Estimated by a model fitted to DFT

1. SrZnF4(101)/Ag2ZnSiS4(010) stack: ML-estimated r²SCAN+rVV10 work of separation per unit area 0.57 J/m²
2. Cmc21 Si2N2O(010) on Pnma PbCl2(001): ML-estimated r²SCAN+rVV10 work of separation per unit area 0.57 J/m²
3. Fm-3m Co(111) on R-3m Sb2Te3(0001): ML-estimated r²SCAN+rVV10 (remark: this method failed a lab check: work of separation) work of separation per unit area 1.37 J/m²
4. CuAl(001)/Al(100) stack: ML-estimated r²SCAN+rVV10 work of separation per unit area 3.12 J/m²